# Learned estimates of DFT results for real and hypothetical materials (not first-principles results)

ML-r2SCAN+rVV10 shifted to the HSE06 gap gives Cl8 Fr3 I3 Se2 Sn3 (space group C2/c) a long-wavelength refractive index of 2.00.
ML-r2SCAN shifted to the HSE06 gap predicts that Ca1 Cu3 F12 Na4 (space group Im-3) has a long-wavelength refractive index of 1.427.
ML-r2SCAN+rVV10 shifted to the HSE06 gap gives Cl4 H2 Pt1 (space group P-1) a long-wavelength refractive index of 1.92.
ML-r2SCAN+rVV10 shifted to the HSE06 gap predicts that Fr2 Te5 (space group C2/m) has a long-wavelength refractive index of 3.14.
ML-r2SCAN+U shifted to the HSE06 gap gives Mo1 O5 Se1 (space group Cm) a long-wavelength refractive index of 2.17.
ML-r2SCAN+rVV10 shifted to the HSE06 gap predicts that K6Rb2Na3TlBr12 (space group Pmn21) has a long-wavelength refractive index of 1.69.
ML-r2SCAN shifted to the HSE06 gap + spin-orbit coupling predicts that RbK5I6 (space group C2/m) has a long-wavelength refractive index of 1.71.
ML-r2SCAN shifted to the HSE06 gap predicts that ZnIn2Ga8SiO18 (space group Cmmm) has a long-wavelength refractive index of 1.86.
ML-r2SCAN+rVV10 shifted to the HSE06 gap gives SrAl2Se4 (space group I422) a long-wavelength refractive index of 2.27.
ML-r2SCAN+U shifted to the HSE06 gap predicts that O20 P9 Zn6 (space group Cmmm) has a long-wavelength refractive index of 1.90.
ML-r2SCAN shifted to the HSE06 gap predicts that Cs2 H6 O6 Pd1 (space group R-3) has a long-wavelength refractive index of 1.80.
ML-r2SCAN shifted to the HSE06 gap gives Ba2 O6 Os1 Sm1 (space group P63/mmc) a long-wavelength refractive index of 2.19.
ML-r2SCAN shifted to the HSE06 gap + spin-orbit coupling gives Ca4 F17 Tl3 (space group P1) a long-wavelength refractive index of 1.63.
ML-r2SCAN shifted to the HSE06 gap predicts that Ag4 K2 S9 Sc4 (space group C2/m) has a long-wavelength refractive index of 2.53.
ML-r2SCAN+rVV10 shifted to the HSE06 gap gives C8H10As4Te4S (space group P-1) a long-wavelength refractive index of 2.73.
ML-r2SCAN shifted to the HSE06 gap predicts that LaCa2GaO6 (space group R3) has a long-wavelength refractive index of 1.93.
ML-r2SCAN shifted to the HSE06 gap + spin-orbit coupling gives elpasolite Rb2KHoF6 (space group Fm-3m) a long-wavelength refractive index of 1.419.
ML-r2SCAN+rVV10 shifted to the HSE06 gap gives CsTcBr4 (space group Ama2) a long-wavelength refractive index of 2.15.
ML-r2SCAN+rVV10 shifted to the HSE06 gap gives Bi12 C16 N2 O5 Pb1 (space group C2/c) a long-wavelength refractive index of 3.05.
ML-r2SCAN+U+rVV10 shifted to the HSE06 gap gives Cl2 F2 Pb1 (space group C2/c) a long-wavelength refractive index of 1.88.
ML-r2SCAN shifted to the HSE06 gap predicts that O8 Rb1 S2 Y1 (space group P2/c) has a long-wavelength refractive index of 1.61.
ML-r2SCAN+rVV10 shifted to the HSE06 gap gives K9 O12 Rb3 Te4 V4 (space group P-1) a long-wavelength refractive index of 1.93.
ML-r2SCAN+rVV10 shifted to the HSE06 gap gives C7H6FBa (space group P21/c) a long-wavelength refractive index of 1.80.
ML-r2SCAN+rVV10 shifted to the HSE06 gap predicts that C14H14N2O6Ca (space group C2/c) has a long-wavelength refractive index of 1.74.
ML-r2SCAN+rVV10 shifted to the HSE06 gap predicts that C9H8FVO2 (space group P-1) has a long-wavelength refractive index of 1.87.
ML-r2SCAN shifted to the HSE06 gap gives Rb3Ca2PtF11 (space group Pm) a long-wavelength refractive index of 1.502.
ML-r2SCAN shifted to the HSE06 gap predicts that calcium sulfite (space group P21/m) has a long-wavelength refractive index of 1.77.
ML-r2SCAN+U shifted to the HSE06 gap predicts that Al1 Cu6 Fe1 O8 V1 (space group R-3m) has a long-wavelength refractive index of 2.61.
ML-r2SCAN shifted to the HSE06 gap gives Ag1 Cu3 Na2 O6 (space group P1) a long-wavelength refractive index of 2.49.
ML-r2SCAN+rVV10 shifted to the HSE06 gap gives C20H14O2 (space group P-1) a long-wavelength refractive index of 1.90.
ML-r2SCAN+rVV10 shifted to the HSE06 gap gives rubidium arsenide (space group P63cm) a long-wavelength refractive index of 2.68.
ML-r2SCAN shifted to the HSE06 gap predicts that F3 Na2 O4 S1 Yb1 (space group P-1) has a long-wavelength refractive index of 1.456.